Estimated by a model fitted to DFT

- tetragonal Zr₂Si(001) with a tetragonal V₅Si₃(100) overlayer: ML-predicted r2SCAN+rVV10 work of separation 4.4 J/m²
- hexagonal Ti₂InN(0001) with a cubic InTe(110) overlayer: ML-predicted r2SCAN+rVV10 work of separation 2.73 J/m²
- cubic AlP(100) with a cubic AgCl(100) overlayer: ML-predicted r2SCAN+rVV10 work of separation 1.32 J/m²
- orthorhombic Ca₂Si(001) with a monoclinic HfZrO₄(001) [ferroelectric hafnia (100)] overlayer: ML-predicted r2SCAN+rVV10 work of separation 1.31 J/m²
- InSe(0001) [P-6m2] with a tetragonal Ba₂ZrO₄(001) overlayer: ML-predicted r2SCAN+rVV10 work of separation 0.31 J/m²
- orthorhombic Ba₃P₄(100) with a tetragonal Ba₂Nb₅O₉(001) overlayer: ML-predicted r2SCAN+rVV10 (remark: this method failed a lab check: work of separation) work of separation 0.93 J/m²
- hexagonal ScAl₃C₃(10-10) with a tetragonal TaAs(001) overlayer: ML-predicted r2SCAN+rVV10 (remark: this method failed a lab check: work of separation) work of separation 2.86 J/m²
- I4/m Hf5Te4(110) on P63/mcm Ti5Si3(10-10): ML-predicted r2SCAN+rVV10 work of separation 2.44 J/m²
- tetragonal RuO₂(110) with a cubic TiW(110) [bcc (110)] overlayer: ML-predicted r2SCAN+rVV10 work of separation 5.23 J/m²
- orthorhombic Ag₃Sn(100) with an orthorhombic TiGe₂(010) overlayer: ML-predicted r2SCAN+rVV10 work of separation 1.8 J/m²
- orthorhombic Au₂O₃(110) with an orthorhombic TiB(210) overlayer: ML-predicted r2SCAN+rVV10 (remark: this method failed a lab check: work of separation) work of separation 5.86 J/m²
- hexagonal V₂AlC(0001) with a cubic Nb₃Te(111) overlayer: ML-predicted r2SCAN+rVV10 work of separation 4.18 J/m²
- cubic InTe(100) with a hexagonal Ru(0001) overlayer: ML-predicted r2SCAN+rVV10 work of separation 2.18 J/m²
- Fm-3m TiC(100) on Fddd TiGe2(111): ML-predicted r2SCAN+rVV10 work of separation 1.73 J/m²
- Pnma NiSi(001) on Fm-3m Th(100): ML-predicted r2SCAN+rVV10 work of separation 3.22 J/m²
- tetragonal Pa(110) with a tetragonal Zr₂Si(101) overlayer: ML-predicted r2SCAN+rVV10 work of separation 3.29 J/m²
- tetragonal Ba₂Nb₅O₉(001) with a cubic Cr₃Si(100) overlayer: ML-predicted r2SCAN+rVV10 work of separation 2.01 J/m²
- cubic KZnF₃(100) with a cubic Pt(111) overlayer: ML-predicted r2SCAN+rVV10 (remark: this method failed a lab check: work of separation) work of separation 0.91 J/m²
- Pnma Sb2Se3(100) on R-3m NaLuS2(10-14): ML-predicted r2SCAN+rVV10 work of separation 0.34 J/m²
- Pnnm PtGe2(101) on P-3m1 PtSe2(0001): ML-predicted r2SCAN+rVV10 work of separation 0.78 J/m²
- rhombohedral RbLaO₂(0001) with a cubic Cu(100) overlayer: ML-predicted r2SCAN+rVV10 (remark: this method failed a lab check: work of separation) work of separation 0.47 J/m²
- rhombohedral CrGeTe₃(0001) with a trigonal Pd₃P₂S₈(0001) overlayer: ML-predicted r2SCAN+rVV10 work of separation 0.16 J/m²
- rhombohedral Sr₂NBr(10-14) with a hexagonal Er(0001) overlayer: ML-predicted r2SCAN+rVV10 (remark: this method failed a lab check: work of separation) work of separation 1.12 J/m²
- cubic TiRu(100) with a hexagonal TiB₂(0001) overlayer: ML-predicted r2SCAN+rVV10 work of separation 6.12 J/m²